Task: estimate the ML-DFT (r2SCAN) result for CaO11P4 (P6322).
Answer: effective mass of a hole (m*_h) 5 mₑ

Task: estimate the ML-DFT (r2SCAN) result for cubic double perovskite GaO6SbSr2.
Answer: effective mass of a hole (m*_h) 1.8 mₑ

Task: estimate the ML-DFT (r2SCAN) result for F6GaH8NaP2 (Fm-3m).
Answer: effective mass of a hole (m*_h) 5 mₑ

Q: What does ML-r²SCAN+rVV10 give for C19H15N2As (P-1)?
A: The effective mass of a hole (m*_h) is 10 mₑ.

Task: estimate the ML-r²SCAN+rVV10 result for YTaF8 (yttrium tantalum fluoride) (Pc).
Answer: effective mass of a hole (m*_h) 23 mₑ

Q: What does ML-r²SCAN+rVV10 give for KGaSe3 (potassium gallium selenide) (P-1)?
A: The effective mass of a hole (m*_h) is 1.4 mₑ.

Q: What does ML-DFT (r2SCAN) give for BaGeO6S (Cmcm)?
A: The effective mass of a hole (m*_h) is 2.5 mₑ.

Q: What does ML-DFT (r2SCAN) give for Ba2NdTaO6 (barium neodymium tantalum oxide) (C2/m)?
A: The effective mass of a hole (m*_h) is 3.1 mₑ.